Predictions of a model fitted to DFT for real and hypothetical materials.

Task: estimate the ML-r²SCAN result for Al6Cr6Ga2Cu6Si (#6).
Answer: minimum unscreened plasma energy over polarizations 1.88 eV

Q: What does ML-r²SCAN give for Ta8P3S2NO2 (#156)?
A: The minimum unscreened plasma energy over polarizations is 1.38 eV.

Task: estimate the ML-r²SCAN result for Mg6IrGa2 (#189).
Answer: minimum unscreened plasma energy over polarizations 4.37 eV

Task: estimate the ML-r²SCAN result for Pd6AgSn (#123).
Answer: minimum unscreened plasma energy over polarizations 4.91 eV

Task: estimate the ML-r²SCAN result for Pd3Co2Al (#65).
Answer: minimum unscreened plasma energy over polarizations 4.62 eV

Q: What does ML-r²SCAN give for BaPt4Sn2 (#136)?
A: The minimum unscreened plasma energy over polarizations is 3.10 eV.

Q: What does ML-r²SCAN give for Ca2IrAg2 (#12)?
A: The minimum unscreened plasma energy over polarizations is 2.88 eV.

Q: What does ML-r²SCAN give for Y3Pt4Ge4 (#71)?
A: The minimum unscreened plasma energy over polarizations is 2.70 eV.

Task: estimate the ML-r²SCAN+rVV10 result for SrRe2Ag (R-3m).
Answer: minimum unscreened plasma energy over polarizations 1.70 eV

Q: What does ML-r²SCAN give for Ca2CrNi3Pt6Au (#71)?
A: The minimum unscreened plasma energy over polarizations is 2.60 eV.

Q: What does ML-r²SCAN+rVV10 give for YAu4P2F (#65)?
A: The minimum unscreened plasma energy over polarizations is 2.24 eV.

Task: estimate the ML-r²SCAN result for ErZnGa (P63/mmc).
Answer: minimum unscreened plasma energy over polarizations 3.29 eV

Q: What does ML-r²SCAN give for HfSc2Au4Si4 (#71)?
A: The minimum unscreened plasma energy over polarizations is 2.05 eV.

Q: What does ML-r²SCAN give for HfPtB (#63)?
A: The minimum unscreened plasma energy over polarizations is 2.40 eV.

Task: estimate the ML-r²SCAN result for Ca3Ir2Sn4 (#12).
Answer: minimum unscreened plasma energy over polarizations 2.34 eV

Q: What does ML-r²SCAN give for Sr2CaMg3Y4 (P-4m2)?
A: The minimum unscreened plasma energy over polarizations is 1.54 eV.

Q: What does ML-r²SCAN give for BaSrCu2Si2Ni2Pd2 (#8)?
A: The minimum unscreened plasma energy over polarizations is 1.86 eV.

Task: estimate the ML-r²SCAN result for Cu3Be (#123).
Answer: minimum unscreened plasma energy over polarizations 8.20 eV

Q: What does ML-r²SCAN give for LaAu2Ga2 (#63)?
A: The minimum unscreened plasma energy over polarizations is 3.53 eV.

Task: estimate the ML-r²SCAN result for Li3Ag12AsPdRu (#59).
Answer: minimum unscreened plasma energy over polarizations 3.27 eV

Task: estimate the ML-r²SCAN result for Y3Pd2CuIn3 (#189).
Answer: minimum unscreened plasma energy over polarizations 3.00 eV

Q: What does ML-r²SCAN give for Sr3ScZn (#11)?
A: The minimum unscreened plasma energy over polarizations is 1.29 eV.

Task: estimate the ML-r²SCAN result for ScRhGaAs2 (I4mm).
Answer: minimum unscreened plasma energy over polarizations 2.61 eV

Q: What does ML-r²SCAN give for Be2RhPt (#123)?
A: The minimum unscreened plasma energy over polarizations is 6.01 eV.